At the ML-DFT (r2SCAN) level, NaBiCd2F8 (space group I4/mmm, tetragonal) shows an energy separation ΔE to the next valence band of 1.02 eV.
According to ML-r²SCAN+rVV10 shifted to the HSE06 gap, Y3Mg10Ag3Te5Se8S3 (space group Pc, monoclinic) has a direct absorption coefficient at 589 nm of 0 per μm.
According to ML-DFT (r2SCAN), Lu2C2O7 (space group Fd-3m, cubic) (at 300 K) has a four-phonon share of heat-carrying phonon scattering in per cent of 17.
At the ML-DFT (r2SCAN) level, Sr2Ni3RhSi4 (space group P-4m2, tetragonal) shows a ρ0 × λ of 14 ×10⁻¹⁶ Ω m².